Estimates, from a fitted model

# ML-estimated incompressibility [GPa]; ML-estimated average atomic volume [Å³ per atom]; ML-estimated total thermal conductivity [W m⁻¹ K⁻¹]; ML-estimated Debye θ [kelvins]
Dy2Pb2O7 | 170 13.60 1.6 374
SnAs2Ir3S10 | 56 20.0 3.4 264
K$_{2}$Ba$_{2}$Se$_{3}$O$_{12}$ | 38 16.37 1.4 280
LiCl$_{0.92}$Br$_{0.08}$ | 33 17.58 2.2 386
SmCoIn$_{5}$ | 74 22.3 45 248